Rough figures, taken from calculations and perturbed at random

ZrO2 in P21/c, In migration by the interstitial mechanism, monoclinic, charge +1 by approximate DFT-HSE06 => migration barrier within the (1 0 0) plane 2.06 eV
zinc-blende Si<sub>0.5</sub>Ge<sub>0.5</sub> in F-43m, #216, phosphorus–phosphorus complex (P<sub>Si</sub>–P<sub>Ge</sub>), ordered alloy structure by approximate DFT-HSE06 (remark: P_Ge–P_Si can rearrange into a lower defect) => E(+/0) - E<sub>VBM</sub> 0.82 eV
quartz (SiO<sub>2</sub>) in P3<sub>2</sub>21, #154, oxygen–germanium complex (O<sub>i</sub>–Ge<sub>Si</sub>) by approximate DFT-HSE06 => E<sub>b</sub> for Ge<sub>Si</sub><sup>0</sup> + O<sub>i</sub><sup>+</sup> + h⁺ -> (Ge<sub>Si</sub>-O<sub>i</sub>)<sup>2+</sup> (energy cost of separating the pair) 0.83 eV
zircon-type HfSiO<sub>4</sub>, migration of the platinum interstitial, q = +2 by approximate DFT-r2SCAN => migration barrier E<sub>m</sub> in the [0 0 1] direction 1.51 eV
rhombohedral LiTaO<sub>3</sub>, migration of the tin interstitial, q = +2 by approximate DFT-r2SCAN => barrier to long-range migration in three dimensions 3.64 eV
wurtzite GaN in P63mc, Al on Ga's site next to interstitial Ga by approximate DFT-HSE06 (remark: the host may rearrange around Al_Ga–Ga_i(+1)) => E<sub>b</sub> for Al<sub>Ga</sub><sup>0</sup> + Ga<sub>i</sub><sup>+</sup> -> (Al<sub>Ga</sub>-Ga<sub>i</sub>)<sup>+</sup> (energy cost of separating the pair) 0.08 eV
fluorite CaF<sub>2</sub>, hydrogen–fluorine complex (H<sub>i</sub>–F<sub>i</sub>) by approximate DFT-HSE06 => E(0/2−) - E<sub>VBM</sub> 6.3 eV
C-type Y<sub>2</sub>O<sub>3</sub>, fluorine–calcium complex (F<sub>O</sub>–Ca<sub>Y</sub>) by approximate DFT-HSE06 => E<sub>b</sub> for n-type limit, E<sub>F</sub> = E<sub>c</sub> (energy cost of separating the pair) -0.21 eV
c-Si, nickel–aluminum complex (Ni<sub>i</sub>–Al<sub>Si</sub>) by approximate DFT-HSE06 => E<sub>b</sub> for neutral pair from neutral constituents (energy cost of separating the pair) 0.95 eV
θ-Al<sub>2</sub>O<sub>3</sub>, migration of the nitrogen interstitial, q = -3 by approximate DFT-HSE06 => migration barrier E<sub>m</sub> in the [0 1 0] direction 1.67 eV
monoclinic HfO<sub>2</sub>, silicon–carbon complex (Si<sub>Hf</sub>–C<sub>O</sub>) by approximate DFT-HSE06 => E(4+/3+) - E<sub>VBM</sub> 2.32 eV
cubic Sc2O3 in Ia-3, vacancy of Sc next to interstitial H by approximate DFT-HSE06 => E<sub>b</sub> for E<sub>F</sub> = E<sub>v</sub> + E<sub>g</sub>/2 (energy cost of separating the pair) 2.11 eV
wurtzite AlN in P63mc, Li on Al's site next to Zn on Al's site by approximate DFT-HSE06 => E(2−/3−) - E<sub>VBM</sub> 2.93 eV
C in Fd-3m, Be on C's site next to Mg on C's site by approximate DFT-HSE06 => E<sub>b</sub> for Be<sub>C</sub><sup>-</sup> + Mg<sub>C</sub><sup>0</sup> -> (Be<sub>C</sub>-Mg<sub>C</sub>)<sup>-</sup> (energy cost of separating the pair) 5.61 eV
4H-SiC, migration of the ruthenium interstitial, q = 0 by approximate DFT-r2SCAN => migration barrier within the (0 0 1) plane 1.78 eV
beta-Ga<sub>2</sub>O<sub>3</sub>, titanium–beryllium complex (Ti<sub>Ga</sub>–Be<sub>Ga</sub>) by approximate DFT-HSE06 (remark: the host may rearrange around Be_Ga–Ti_Ga(+2)) => E<sub>b</sub> for Be<sub>Ga</sub><sup>+</sup> + Ti<sub>Ga</sub><sup>+</sup> -> (Be<sub>Ga</sub>-Ti<sub>Ga</sub>)<sup>2+</sup> (energy cost of separating the pair) -0.09 eV